Estimated by a model fitted to DFT

Sr-terminated SrZrO₃ (101) covered by Pb (111) was studied in surrogate r2SCAN+rVV10 (remark: this method failed a lab check: a work of adhesion's change between two substrates), where its work of separation equals 0.58 J/m².
P63/mmc Dy(0001) on I4/mcm Mo5Si3(101) was studied in surrogate r2SCAN+rVV10, where its work of separation equals 3.55 J/m².
Within surrogate r2SCAN+rVV10, orthorhombic W₂C (010) on rhombohedral InSe (0001) (remark: this method failed a lab check: work of separation) is found to have a work of separation of 1.52 J/m².
rhombohedral Bi (0001) on hexagonal SrAgP (10-12) was studied in surrogate r2SCAN+rVV10 (remark: this method failed a lab check: work of separation), where its work of separation equals 0.64 J/m².
Within surrogate r2SCAN+rVV10, cubic LaPb₃ (100) on cubic BAs (100) (remark: this method failed a lab check: work of separation) is found to have a work of separation of 1.91 J/m².
PbFCl-type BaHCl (001) on tetragonal PtS (001) was studied in surrogate r2SCAN+rVV10, where its work of separation equals 0.27 J/m².
Within surrogate r2SCAN+rVV10, monoclinic MoO₂ (010) on cubic PbTe (100) (remark: this method failed a lab check: work of separation) is found to have a work of separation of 0.5 J/m².
Within surrogate r2SCAN+rVV10, cubic Ca (111) on hexagonal TaB₂ (0001) is found to have a work of separation of 2.9 J/m².
α-V₂C (110) on Ruddlesden-Popper Ba₂ZrS₄ (001) was studied in surrogate r2SCAN+rVV10 (remark: this method failed a lab check: work of separation), where its work of separation equals 1.8 J/m².
Within surrogate r2SCAN+rVV10, tetragonal MnPd (101) on perovskite GdScO₃ (100) (remark: this method failed a lab check: work of separation) is found to have a work of separation of 2.03 J/m².
Zr(0001) on LaScO3(100) (orthorhombic perovskite structure) was studied in surrogate r2SCAN+rVV10 (remark: this method failed a lab check: a work of adhesion's change between two substrates), where its work of separation equals 2.16 J/m².
Within surrogate r2SCAN+rVV10, Imma BaAg2(011) on R-3m PtCoO2(01-12) is found to have a work of separation of 1.63 J/m².